Estimated by a model fitted to DFT

Crystal  Space group  Case  Theory  Remark  Result
zinc-blende SiGe  F-43m  N on Si's site next to interstitial Be, an ordered alloy  ML-HSE  shallow levels aren't counted  transition level above valence band (0/-1) 0.79 eV
ZrO2  P21/c  Co migration by the interstitial mechanism, monoclinic, charge 0  ML-predicted r²SCAN  -  migration barrier 1.89 eV
beta-Si3N4  P63/m  Al on Si's site next to Ca on Si's site  ML-estimated HSE  -  binding energy (positive if they attract) (Al_Si(0) + Ca_Si(0) → Al_Si–Ca_Si(0)) 0.85 eV
ZnS (zinc sulfide)  F-43m  migration of the Zr interstitial, zinc-blende, doubly positive  ML-estimated r²SCAN  -  migration barrier 1.22 eV
SnO  P4/nmm  Zr migration by the interstitial mechanism, tetragonal, charge +2  ML-r²SCAN  -  migration barrier 1.2 eV
alpha-alumina  R-3c  Hf-Cu pair (Hf_Al–Cu_i)  ML-HSE  -  binding energy (positive if they attract) (between neutral defects) 2.36 eV
monoclinic gallium oxide  -  F-F pair (F_O–F_i)  ML-HSE  shallow levels aren't counted  transition level above valence band (+2/+1) 0.26 eV
zinc-blende ZnSe  F-43m  W on Zn's site next to a vacancy of Se  ML-estimated HSE  shallow levels aren't counted  transition level above valence band (+1/0) 1.28 eV
diamond cubic Si  Fd-3m  As on Si's site next to Cl on Si's site  ML-estimated HSE  shallow levels aren't counted  transition level above valence band (+2/+1) 0.49 eV
NiSi (nickel monosilicide)  Pnma  V_Si-mediated Cu_Si diffusion, orthorhombic  ML-estimated r²SCAN  -  migration barrier 1.67 eV
HfO2  Pca21  interstitial Cr next to interstitial Cr  ML-predicted HSE  -  binding energy (positive if they attract) (Fermi level at the conduction band's bottom) -0.16 eV
cubic BAs  F-43m  Mg on B's site next to Mg on B's site  ML-estimated HSE  -  binding energy (positive if they attract) (Mg_B(-1) + Mg_B(-1) + h⁺ → Mg_B–Mg_B(-1)) -0.06 eV
alpha-quartz germanium dioxide  P3_121  Al-C pair (Al_Ge–C_O)  surrogate HSE  shallow levels aren't counted  transition level below conduction band (+1/0) 2.22 eV
2H-molybdenum disulfide  P6_3/mmc  vacancy-Li pair (V_Mo–Li_i)  surrogate HSE  shallow levels aren't counted  transition level above valence band (0/-1) 0.3 eV
GaP (gallium phosphide)  -  Lu-Mn pair (Lu_Ga–Mn_i)  ML-predicted HSE  -  binding energy (positive if they attract) (between neutral defects) 0.24 eV
h-BN  P63/mmc  Cl on N's site next to Zn on B's site  ML-predicted HSE  shallow levels aren't counted  transition level below conduction band (0/-1) 0.78 eV